Output of a DFT surrogate

According to ML-r2SCAN with hybrid band edges, the a-Al₂O₃/In₂AsP interface (remark: a learned potential made the glass; this method failed a lab check) has a conduction band offset (Al₂O₃ relative to In₂AsP) of 3.23 eV. According to an ML model of the study of adsorption in HSE06+D4 (starting from r2SCAN's structures), beryllium diphosphide(111) (C2/c) has a S adsorption energy (HSE06+D4) of -0.63 eV. At the ML model of a learned potential level, amorphous Mg50Al31Si10Sc9 oxide shows a density ρ of 2.95 g/cm³. At the ML model of a dielectric-dependent hybrid+SOC level, the K₀.₅Na₀.₅NbO₃/PbTiO₃ interface (substrate: CaHf₀.₂₅Ti₀.₇₅O₃(001)) (remark: this method failed a lab check) shows a CBO (PbTiO₃ relative to K₀.₅Na₀.₅NbO₃) of 0.46 eV.